Estimated by a model fitted to DFT

formula & space group & case & method & result \\
\hline
wurtzite GaN & - & first-neighbour pair formed by the Be_i defect and Hf on the Ga sublattice & surrogate HSE06 & energy lowering upon pairing, Hf_Ga(+1) + Be_i(+2) → Hf_Ga–Be_i(+3) -0.89 eV \\
SiGe, ordered as zinc blende (the real alloy is random) & - & B at a site normally held by Ge next to Pt on the Ge sublattice & ML-HSE06 & association energy for B_Ge(-1) + Pt_Ge(+1) → B_Ge–Pt_Ge(0) 0.28 eV \\
alpha-Al2O3 & R-3c & As_O-Zn_Al pair & estimated HSE06 & Fermi-level-dependent binding energy at the valence band's top 2.35 eV \\
wurtzite AlN & - & nearest-neighbor pair of a carbon interstitial and titanium on the aluminum site & ML-HSE06 & energy lowering upon pairing, Ti_Al(+1) + C_i(0) → Ti_Al–C_i(+1) 0.9 eV \\
silicon & - & Ag on Si's site next to interstitial Cl & ML-estimated HSE06 & pair binding energy at total charge -1 1.45 eV \\
3C-SiC & F-43m & nearest-neighbor pair of an extra, interstitial oxygen atom and selenium at a silicon site & surrogate HSE06 & binding energy (positive if they attract) (Fermi level at the conduction band's bottom) 0.42 eV \\
β-Ga2O3 & - & B on Ga's site next to a vacancy of O & estimated HSE06 & charge-neutral pair binding energy 0.08 eV \\
bixbyite Y2O3 & - & Ca at an Y site paired with Sr replacing an Y atom & ML-predicted HSE06 & binding energy of the -2 complex -0.21 eV \\
InGaZnO4 & P2/m & first-neighbour pair formed by substitutional Ag on the In site and Mg on the In sublattice, an ordered alloy & estimated HSE06 & fixed-charge binding energy for Ag_In(-2) + Mg_In(-1) → Ag_In–Mg_In(-3) -0.66 eV \\
monoclinic HfO2 & P21/c & nearest-neighbor pair of interstitial N and a K interstitial & ML-HSE06 & binding energy (positive if they attract) (between neutral defects) 3.6 eV \\
tetragonal SrTiO3 & - & Be on Ti's site next to In on Ti's site & ML-estimated HSE06 & binding energy (positive if they attract) (Be_Ti(-2) + In_Ti(-1) → Be_Ti–In_Ti(-3)) -0.1 eV \\
zinc-blende GaAs & - & nearest-neighbor pair of a tellurium atom occupying an arsenic site and germanium at a gallium site & surrogate HSE06 & binding energy of the neutral pair -0.1 eV \\
hafnon, HfSiO4 & - & As_Hf-La_Hf pair & ML-predicted HSE06 & energy gain upon As_Hf(+1) + La_Hf(0) → As_Hf–La_Hf(+1) 0.52 eV \\
BN & F-43m & nearest-neighbor pair of an extra, interstitial Cr atom and Zn replacing a B atom & surrogate HSE06 & binding energy of the pair in charge state 0 1.42 eV \\
rutile GeO2 & - & complex of lithium in place of one germanium atom and antimony replacing a germanium atom & ML-estimated HSE06 & binding energy (positive if they attract) (Li_Ge(-1) + Sb_Ge(+1) → Li_Ge–Sb_Ge(0)) 0.77 eV \\
monoclinic ZrO2 & - & F atom occupying an O site next to an extra, interstitial Mn atom & ML-estimated HSE06 & E_B (neutral) 0.91 eV \\
rhombohedral LaAlO3 & - & P atom occupying an Al site next to a vacancy on the Al site & surrogate HSE06 & binding energy (positive if they attract) (P_Al(+2) + v_Al(-3) → P_Al–v_Al(-1)) 1.08 eV \\
zinc-blende AlAs & - & complex of Ti replacing an Al atom and a vacancy on the Al site & surrogate HSE06 & pair binding energy at total charge 0 0.67 eV \\
Hf0.5Zr0.5O2 in hafnia's polar orthorhombic form, with Hf and Zr in alternate (001) planes & - & complex of In in place of one Hf atom and Sc replacing a Hf atom & surrogate HSE06 & association energy for In_Hf(0) + Sc_Hf(+1) → In_Hf–Sc_Hf(+1) 0.86 eV \\
fluorite CaF$_2$ & - & defect pair of vanadium at an interstitial site and a niobium-for-calcium substitution & ML-estimated hybrid DFT (HSE06) & binding energy (positive if they attract) (Nb_Ca(-2) + vanadium_i(-1) → Nb_Ca–vanadium_i(-3)) 1.36 eV \\
zinc-blende GaP & - & Ge at a Ga site next to a N atom at an interstitial site & ML-estimated HSE06 & binding energy evaluated at the valence band's top -0.28 eV \\
rutile SnO2 & P42/mnm & Ca on Sn's site next to interstitial Li & surrogate HSE06 & binding energy (attraction positive) for Ca_Sn(-1) + Li_i(+1) → Ca_Sn–Li_i(0) 0.87 eV \\
bixbyite In2O3 & - & one Y atom in place of a host In atom with Zn on the In sublattice as its nearest neighbour & ML-predicted HSE06 & charge-conserving binding energy for Y_In(0) + Zn_In(-1) → Y_In–Zn_In(-1) 0.08 eV \\
zinc-blende ZnSe & - & interstitial H beside K on the Zn site & ML-estimated HSE06 & E_B (neutral) 3.08 eV \\
alpha-quartz SiO$_2$ & No. 154 & complex formed by a zirconium substitutional on silicon and an interstitial vanadium atom & ML-HSE & complex binding energy for neutral defects (energy released on pairing) 0.67 eV \\
A-La2O3 & - & substitutional Na on the La site paired with Sn at a site normally held by La at nearest-neighbour distance & ML-estimated HSE06 & binding energy (positive if they attract) (Na_La(-2) + Sn_La(-1) → Na_La–Sn_La(-3)) 0 eV \\
MgO & Fm-3m & nickel atom at an interstitial site beside an extra, interstitial sodium atom & estimated HSE06 & binding energy associated with Na_i(+1) + Ni_i(+1) → Na_i–Ni_i(+2) -0.34 eV \\
orthorhombic Si2N2O & - & single F atom replacing N in the first coordination shell of Cl occupying one O site & ML-HSE06 & binding energy (positive if they attract) (Cl_O(-1) + F_N(-2) → Cl_O–F_N(-3)) -0.11 eV \\
Ge-I & - & nearest-neighbour pair of the Zn-on-Ge substitution and Be substituting for Ge & surrogate HSE06 & binding energy of the -3 complex -0.82 eV \\
diamond (C) & - & S on C's site next to interstitial K & surrogate HSE06 & binding energy (positive if they attract) (S_C(+2) + K_i(+1) → S_C–K_i(+3)) -2.25 eV \\
bixbyite Sc2O3 & - & complex of iron on the scandium site and substitutional gallium on the oxygen sublattice & ML-estimated HSE06 & binding energy of the +5 complex 0.99 eV \\
litharge-type SnO & - & Al on Sn's site next to Li on Sn's site & ML-HSE06 & charge-neutral pair binding energy 0.6 eV \\